ML-r2SCAN shifted to the HSE06 gap predicts that Ca₃MgTi₂O₈ [P2₁/c, #14] has a threshold energy for direct absorption of 10 per micrometer of 5.94 eV.

ML-r2SCAN shifted to the HSE06 gap gives Rb2BeS2 [C2/m] a threshold energy for direct absorption of 10 per micrometer of 5.03 eV.

ML-r2SCAN+rVV10 shifted to the HSE06 gap gives C15H13ClBr2S [P-1] a threshold energy for direct absorption of 10 per micrometer of 3.97 eV.

ML-r2SCAN+rVV10 shifted to the HSE06 gap gives CaPbTeO6 [P42nm] a threshold energy for direct absorption of 10 per micrometer of 3.53 eV.

ML-r2SCAN+rVV10 shifted to the HSE06 gap predicts that Ag₃NbSe₂S₂ [Cmm2, #35] has a threshold energy for direct absorption of 10 per micrometer of 3.12 eV.

ML-r2SCAN shifted to the HSE06 gap gives La₂Te₂O₇ [C2/m, #12] a threshold energy for direct absorption of 10 per micrometer of 4.79 eV.

ML-r2SCAN+rVV10 shifted to the HSE06 gap predicts that RbYZnCl6 [P-31c] has a threshold energy for direct absorption of 10 per micrometer of 6.41 eV.

ML-r2SCAN shifted to the HSE06 gap gives Ba₂Ta₂O₇ [C2/m, #12] a threshold energy for direct absorption of 10 per micrometer of 6.71 eV.

ML-r2SCAN+rVV10 shifted to the HSE06 gap predicts that Rb₂HgTe₂ [Ibam, #72] has a threshold energy for direct absorption of 10 per micrometer of 2.57 eV.

ML-r2SCAN+rVV10 shifted to the HSE06 gap predicts that H26C19SBrN2O8 [P-1] has a threshold energy for direct absorption of 10 per micrometer of 4.07 eV.

ML-r2SCAN shifted to the HSE06 gap gives Rb₂NaMg₂H₇ [I4/mmm, #139] a threshold energy for direct absorption of 10 per micrometer of 5.25 eV.

ML-r2SCAN+rVV10 shifted to the HSE06 gap gives Zn2GaSbN4 [Pm] a threshold energy for direct absorption of 10 per micrometer of 2.99 eV.